an ML model of the study of a defect (r²SCAN+rVV10, against HSE06's band edges, with one trapped carrier's self-interaction removed) predicts that N on Se's site in MgInAl2AsSe4 (P1) (remark: further charges may be stable) has a formation energy of the defect with the Fermi level at mid-gap, under growth conditions that favour it of 2.11 eV.